Values estimated by a neural network for known or invented materials (not calculations).

Task: estimate the ML-r²SCAN result for PrNi2Ge2 [I4/mmm].
Answer: volume-normalized absorption cross section of a small nanosphere in water (400–700 nm) 18 μm²/μm³

Task: estimate the ML-r²SCAN result for V5Rh4Co [P4/mmm].
Answer: volume-normalized absorption cross section of a small nanosphere in water (400–700 nm) 8.5 μm²/μm³